Machine-learning estimates, not calculations

We ran estimated r²SCAN+rVV10 on P63/mmc ZrNi3(10-11) on Fm-3m Co(100) and found that its ideal work of separation (W_sep) is 4.1 J m⁻².
We ran estimated r²SCAN+rVV10 on CuInSe2(101) covered by KErS2(0001) and found that its ideal work of separation (W_sep) is 0.3 J m⁻².
When Tb2O2Te(103) covered by Pt2Si(100) is calculated with estimated r²SCAN+rVV10 (remark: this method failed a lab check: work of separation), the ideal work of separation (W_sep) is 1.4 J m⁻².
When TiRe(100) covered by TiB2(10-11) is calculated with estimated r²SCAN+rVV10, the ideal work of separation (W_sep) is 5.1 J m⁻².